Approximate values from a learned model for real and hypothetical materials (not simulated directly).

We ran ML-r2SCAN on SnPtRhHf (No. 119) and found that its Fermi-surface rms average of vF is 4.46 ×10⁵ m/s.